Estimates, from a fitted model

Columns: ML-estimated ion-clamped dielectric constant; ML-estimated polycrystalline Young's modulus [GPa]; ML-estimated Debye temperature [kelvin]; ML-estimated band gap [eV]
Ni0.2Zn0.8F2 (P42/mnm): 2.2, 106, 425, 6.82
N7O5: 2.8, 12.3, 203, 3.42
Br14Ho3Nb: 3.8, 20.9, 133, 2.67
KSe5SiTa: 6.6, 31.6, 169, 1.60
I6W: 8, 18.3, 104, 0.80
Cd0.9Zn0.1As2 (I4122): 11, 56, 218, 1.01
Zn0.93Mn0.07Te (F-43m): 7.4, 57, 215, 2.30
PbZr0.39Ti0.61O3: 5.8, 108, 302, 3.66
AlZnGaS4: 5.0, 77, 356, 3.91
Cd0.05Zn0.95Cr2Te4: 10, 64, 213, 0.64
LiCl0.8F0.2: 2.6, 58, 444, 9.19
Sb2SeSn2Te4: 37, 46.8, 173, 0.51
Ge2Sb2Te4S: 32, 49.5, 189, 0.65
GaO4Pd3: 9, 153, 387, 0.79
Ge3Nd2O9: 3.4, 127, 415, 4.80
Rb0.03Cs0.97Br: 2.7, 20.9, 145, 7.06
ErO3Sm: 4.1, 189, 400, 5.36
Sr2Mo3O8: 5.5, 161, 454, 0.93
AlNd3O6: 3.8, 157, 412, 5.47
Sc0.8Yb0.2BO3: 3.2, 191, 612, 3.96
CuPbF6 (P-1): 2.7, 39.0, 223, 2.87
O6RbTlV2: 3.6, 39.0, 236, 2.60
Ti0.71Ga0.29O1.9 (Fm-3m): 5.1, 214, 614, 3.31
BrPd: 7.5, 30.9, 158, 1.26
FeGe2Se6: 8, 35.9, 186, 1.56
Br4H4N4Ti3: 5.2, 50.0, 265, 1.98
HOTl: 4.6, 20.1, 137, 2.74
LaTi0.94Rb0.06O3: 5.0, 169, 460, 0.28
LiNbO5Si: 3.7, 155, 566, 4.42
AsSe10Sn2Tl5Zn2: 8, 30.1, 146, 1.42
Br2O6Sr: 3.0, 41.7, 257, 5.31
Hg2Sb2Sr: 16, 39.8, 154, 0.13